Estimated by a model fitted to DFT

formula  space group  system  method  remark  result
β-Ga2O3  -  S at a site normally held by O immediately neighbouring Lu substituting for Ga  ML-HSE06  shallow levels aren't counted  transition level above valence band (+2/0) 1.69 eV
tetragonal GeO2  -  Si substituting for Ge and Fe at a site normally held by Ge side by side  estimated HSE06  shallow levels aren't counted  energy of the 0/-1 transition above the valence band top 1.41 eV
4H-SiC  -  Mo_Si substitutional defect directly beside P substituting for Si  surrogate HSE06  shallow levels aren't counted  ε(+3/+2) referenced to the valence band edge 0.2 eV
β-Si3N4  -  titanium on the silicon site beside a phosphorus atom occupying a nitrogen site  ML-predicted HSE06  shallow levels aren't counted  ε(+1/0) − E_V 1.05 eV
HfO2  Pca21  K at a site normally held by Hf adjacent to W on the Hf sublattice  ML-HSE06  shallow levels aren't counted  transition level above valence band (-7/-8) 6.07 eV
hexagonal GaN  -  O interstitial beside As in place of one N atom  surrogate HSE06  shallow levels aren't counted  +1/0 thermodynamic level (from VBM) 0.98 eV
monoclinic ZrO2  P21/c  Sc in place of one Zr atom beside a Be atom occupying a Zr site  ML-predicted HSE06  shallow levels aren't counted  0/-1 thermodynamic level (from VBM) 1.09 eV
zinc-blende GaP  -  1NN complex of the As-on-Ga substitution with Re at a site normally held by Ga  ML-predicted HSE06  shallow levels aren't counted  location of ε(+2/+1) above the valence band edge 0.83 eV
alpha-Al2O3  -  Ga at a site normally held by Al and Sc occupying one Al site side by side  estimated HSE06  shallow levels aren't counted  ε(+1/0) above the valence band maximum 0.28 eV
germanium  -  Sb_Ge-C_i complex  estimated HSE06  shallow levels aren't counted  position of the 0/-1 level above the VBM 0.67 eV
fluorite CaF2  -  substitutional Si on the Ca sublattice paired with Y substituting for Ca  ML-estimated HSE06  shallow levels aren't counted  position of the +3/+1 level above the VBM 6.15 eV
hexagonal La2O3  P-3m1  substitutional Re on the La site and a single Sc atom replacing La side by side  ML-predicted HSE06  shallow levels aren't counted  ε(+3/+2) referenced to the valence band edge 1.83 eV